tetragonal NaSiBO$_4$ (I$\bar{4}$) | ML-r2SCAN meta-GGA | ε(0) 5.74